ML estimates for known or invented materials (not first-principles results)

glassy Si-Al-O-N (cation ratio Si:Al = 91:9, N/(N+O) = 0.3) was studied in ML-DFT (r2SCAN) (remark: a learned potential made the glass), where its per-atom formation energy equals -2.27 eV atom⁻¹.

glassy Si–As–Te (4 at.% Si, 13 at.% As and 83 at.% Te) was studied in ML-r2SCAN+D3 (remark: a learned potential made the glass), where its per-atom formation energy equals 0.11 eV atom⁻¹.

Within ML-DFT (r2SCAN), glassy SiMgTiOx (Si:Mg:Ti = 60:33:7) (remark: a learned potential made the glass) is found to have a per-atom formation energy of -2.93 eV atom⁻¹.

glassy Ge–As–Se (8 at.% Ge, 40 at.% As and 52 at.% Se) was studied in ML-r2SCAN+D3 (remark: a learned potential made the glass), where its per-atom formation energy equals -0.04 eV atom⁻¹.

glassy LaSiTiOx (La:Si:Ti = 56:38:6) was studied in ML-DFT (r2SCAN) (remark: a learned potential made the glass), where its per-atom formation energy equals -3.44 eV atom⁻¹.

Within ML-r2SCAN+D3, amorphous Si18Se58Te24 (remark: a learned potential made the glass) is found to have a per-atom formation energy of -0.17 eV atom⁻¹.

glassy Si-Sr-O-N (cation ratio Si:Sr = 80:20, N/(N+O) = 0.13) was studied in ML-DFT (r2SCAN) (remark: a learned potential made the glass), where its per-atom formation energy equals -2.72 eV atom⁻¹.

Within ML-DFT (r2SCAN), glassy SiMgTiOx (Si:Mg:Ti = 47:45:8) (remark: a learned potential made the glass) is found to have a per-atom formation energy of -2.95 eV atom⁻¹.

glassy Al–Sn–Te (14 at.% Al, 11 at.% Sn and 75 at.% Te) was studied in ML-r2SCAN+D3 (remark: a learned potential made the glass), where its per-atom formation energy equals -0.11 eV atom⁻¹.

glassy Ga-Y-O-N (cation ratio Ga:Y = 86:14, N/(N+O) = 0.14) was studied in ML-DFT (r2SCAN) (remark: a learned potential made the glass), where its per-atom formation energy equals -2.20 eV atom⁻¹.

Within ML-r2SCAN+D3, amorphous As22Ga10Te36Se32 (remark: a learned potential made the glass) is found to have a per-atom formation energy of -0.08 eV atom⁻¹.

amorphous As92Mg8 oxide was studied in ML-DFT (r2SCAN) (remark: a learned potential made the glass), where its per-atom formation energy equals -1.86 eV atom⁻¹.